Estimates for ideal, clean interfaces

compound	functional	remark	interfacial work of separation [J/m²]
NbAs(101) (I4$_{1}$md)/TiTc(100) (Pm-3m) interface	ML-predicted r²SCAN+rVV10	-	4.5
Pt(100) (Fm-3m)/Ca$_{2}$V$_{2}$O$_{7}$(001) (P-1) interface	ML-predicted r²SCAN+rVV10	this method failed a lab check: work of separation	1
Mg(0001) (P6$_{3}$/mmc)/Ac(111) (Fm-3m) interface	ML-predicted r²SCAN+rVV10	-	1.5
P21/m Pt6Si5(001) on Pnma SrY2O4(100)	ML-predicted r²SCAN+rVV10	this method failed a lab check: work of separation	1.7
Au(001)/KCl(110) interface	ML-predicted r²SCAN+rVV10	this method failed a lab check: a work of adhesion's change between two substrates	0.5
VB$_{2}$(10-11) (P6/mmm)/Rh(110) (Fm-3m) interface	ML-predicted r²SCAN+rVV10	-	4.4
Y$_{2}$C$_{3}$(100) (I-43d)/PdSe$_{2}$(001) (Pbca) interface	ML-predicted r²SCAN+rVV10	this method failed a lab check: work of separation	2.2
TaTe$_{4}$(100) (P4/mcc)/Cr(100) (Im-3m) interface	ML-predicted r²SCAN+rVV10	-	1.7
Pm-3n Mo3Ge(110) on P63/mcm Hf5Si3(10-10)	ML-predicted r²SCAN+rVV10	-	4.8
MgPd(110) (Pm-3m)/Co$_{2}$MnSi(110) (Fm-3m) interface	ML-predicted r²SCAN+rVV10	-	3.2
GaAs(110) (F-43m)/CaHBr(001) (P4/nmm) interface	ML-predicted r²SCAN+rVV10	-	0.2
TlSbTe$_{2}$(01-12) (R-3m)/Ge(111) (Fd-3m) interface	ML-predicted r²SCAN+rVV10	-	1.1
Ag(111)/BaWO$_{4}$(101) interface	ML-predicted r²SCAN+rVV10	this method failed a lab check: a work of adhesion's change between two substrates	0.5
SrF$_{2}$(110) (Fm-3m)/PbZrO$_{3}$(001) (Pbam) interface	ML-predicted r²SCAN+rVV10	-	1.1
Ag(100) (Fm-3m)/Bi$_{2}$O$_{2}$Se(101) (I4/mmm) interface	ML-predicted r²SCAN+rVV10	this method failed a lab check: work of separation	0.8
Nb(110) (Im-3m)/CaSnF$_{6}$(11-20) (R-3) interface	ML-predicted r²SCAN+rVV10	this method failed a lab check: work of separation	2.4
Fm-3m Co2MnGa(110) on I4/mmm In(101)	ML-predicted r²SCAN+rVV10	-	2.2
TiSi$_{2}$(010) (Cmcm)/Pb$_{2}$ZrTiO$_{6}$(110) (I4mm) [perovskite (100)] interface	ML-predicted r²SCAN+rVV10	this method failed a lab check: work of separation	1.8
Ru(0001) (P6$_{3}$/mmc)/Gd$_{3}$GaO$_{6}$(110) (Cmc2$_{1}$) interface	ML-predicted r²SCAN+rVV10	this method failed a lab check: work of separation	1.4
I4/mmm Ba2ZrO4(001) on Pmmm KAuO2(010)	ML-predicted r²SCAN+rVV10	-	0.3
P-31c Ti3O(0001) on P-3m1 Ta2C(10-10)	ML-predicted r²SCAN+rVV10	-	7.4
RbAgO(110) (I4/mmm)/CaAgAs(10-10) (P-62m) interface	ML-predicted r²SCAN+rVV10	-	0.7
Re(10-10) (P6$_{3}$/mmc)/ScRh$_{3}$(100) (Pm-3m) interface	ML-predicted r²SCAN+rVV10	-	5.6
PtAl(110) (P2$_{1}$3)/Y$_{2}$Ti$_{2}$O$_{7}$(110) (Fd-3m) interface	ML-predicted r²SCAN+rVV10	this method failed a lab check: work of separation	1.7